Machine-learning estimates, not calculations

Compound; Method; Remark; Result
TiAl(101) on TiN(110) (rock salt structure); ML-predicted r2SCAN+rVV10; this method has passed no lab check, and failed one on pairs that react; ideal work of separation (W_sep) 3.5 J m-2
Pt(100)/GaF3(10-14) stack; ML-predicted r2SCAN+rVV10; this method failed a lab check: work of separation; separation work 0.7 J m-2
YNi2(110)/SrGd2O4(001) stack; ML-predicted r2SCAN+rVV10; this method failed a lab check: work of separation; separation work 1.7 J m-2
Au(001)/Sc-terminated aluminium diboride-type ScB2(11−21) stack; ML-predicted r2SCAN+rVV10; this method has passed no lab check, and failed one on pairs that react; ideal work of separation (W_sep) 2.7 J m-2
TaNi2(001)/LaCd(110) stack; ML-predicted r2SCAN+rVV10; -; separation work 3.2 J m-2
TiTe2(0001)/Nb2B3(010) stack; ML-predicted r2SCAN+rVV10; -; separation work 1.9 J m-2
Fm-3m InTe(100) on C2/m TiO(20-1); ML-predicted r2SCAN+rVV10; -; separation work 1.5 J m-2
BaPdS2(010)/CaO(100) stack; ML-predicted r2SCAN+rVV10; -; separation work 0.7 J m-2
TaRu(111)/FeSe2(101) stack; ML-predicted r2SCAN+rVV10; this method failed a lab check: work of separation; separation work 2.7 J m-2
Cu3Au(111)/Sc5Si3(0001) stack; ML-predicted r2SCAN+rVV10; -; separation work 2.7 J m-2
Ba2TiO4(001)/Cs2HgO2(110) stack; ML-predicted r2SCAN+rVV10; -; separation work 0.6 J m-2
Cr(110)/Li(110) stack; ML-predicted r2SCAN+rVV10; -; separation work 2.2 J m-2